These calculated values have been blurred a little, so none is exact

monoclinic HfO2 (P21/c), In on Hf's site next to interstitial Li | approximate HSE06 | trap level E_t − E_v (+/0) 0.37 eV